* amorphous Ge₂₃As₁₁Sb₆Te₆₀ (at.%): ML-r2SCAN+rVV10 (remark: a learned potential made the glass) density 5.4 g/cm^3